Approximate values from a learned model for possibly hypothetical materials:

We ran ML-DFT-r2SCAN on the (001) surface plane of Sr2As2O7 (P-1) and found that its ionization energy is 6.7 eV.

When CdCa2SbP (Cmc21) is calculated with ML-r²SCAN+rVV10, the electron effective mass is 0.4 electron masses.

When InSCl (F-43m) is calculated with ML-DFT-HSE06, the estimated band gap is 3.1 eV.

We ran ML-DFT-r2SCAN on Mg and Sc on each other's sites in ScMgNaTe3 (R3m) (charge: 0) and found that its energy to exchange two nearby atoms is 0.5 eV.

When Ti2O(0001) deposited on GeSe(100) is calculated with ML-r²SCAN+rVV10 with HSE06 band edges (remark: this method failed a lab check), the electron barrier is 0.2 eV.

When silicon incorporated on the phosphorus sublattice in BiZnSr2P (P21/m) is calculated with ML-DFT-HSE06 (remark: further charges may be stable), the transition level above valence band (0/-1) is 0.1 eV.

When PbGeO3/La0.5Bi0.5Ga0.25Sc0.75O3 on SrTiO3(001) is calculated with an ML model of a dielectric-dependent hybrid with spin–orbit coupling (remark: this method failed a lab check), the hole barrier from the first layer into the second is -0.1 eV.

We ran ML-DFT-r2SCAN on the (133) surface plane of SnGa2Nb5 (Fmmm) and found that its work function is 4.2 eV.

We ran ML-DFT-r2SCAN on SnMnLi2O3S (Cm) and found that its shear modulus is 28 GPa.

We ran ML-DFT-r2SCAN on VIr3 on Ga2AsP(110) and found that its interface energy is 1.0 J/m².

When 55.2B2O3·40GeO2·4.8In2O3 glass is calculated with ML-r²SCAN+rVV10 (remark: a learned potential made the glass), the Young's modulus is 34 GPa.

We ran ML-r²SCAN+rVV10 with HSE06 band edges on 1L-h-BN supported on NbC(100) (remark: this method failed a lab check) and found that its electron barrier is 2.1 eV.

We ran ML-r²SCAN+rVV10 on Si31As19Te50 glass (remark: a learned potential made the glass) and found that its formation energy is 0.0 eV/atom.

We ran ML-DFT-r2SCAN on CdCs6F8 (R-3) and found that its electron effective mass is 0.5 electron masses.

When the (01-15) surface of Ra8La15WO32 (R-3m) is calculated with ML-DFT-r2SCAN, the ionization energy is 2.0 eV.

We ran ML-DFT-r2SCAN on Rb6Si3Ag2SnS12 (Pa-3) and found that its electron effective mass is 0.7 electron masses.

We ran ML-DFT-HSE06 on V2Ca2SrO8 (C2) and found that its estimated band gap is 5.2 eV.

When 27.4Ta2O5·51HfO2·11.5WO3·10.2ZrO2 glass is calculated with ML-r²SCAN with HSE06's shift (remark: a learned potential made the glass; this method failed a lab check), the estimated Tauc gap is 4.4 eV.

When tungsten incorporated on the chromium sublattice in CrB2O6 (I-42m) is calculated with ML-DD-RSH-CAM (remark: further charges may be stable), the transition level above valence band (0/-1) is 4.7 eV.

We ran ML-r²SCAN+U on V2CuBaNa2O8 (C2/c) and found that its electron effective mass is 19 electron masses.

We ran ML-DFT-r2SCAN on the (110) surface plane of Al2ZnSiAs4 (Cmc21) and found that its ionization energy is 5.4 eV.

When amorphous Zr85Ba15 oxynitride with 47% N is calculated with ML-r²SCAN with HSE06's shift (remark: a learned potential made the glass; this method failed a lab check), the estimated Tauc gap is 3.0 eV.

We ran ML-r²SCAN+rVV10 on 37.6Nb2O5·28.6WO3·12.8La2O3·21.1TiO2 glass (remark: a learned potential made the glass) and found that its Young's modulus is 61 GPa.

We ran ML-DFT-r2SCAN on Ga2Zn3La2 (C2/m) and found that its formation energy is -0.5 eV per atom.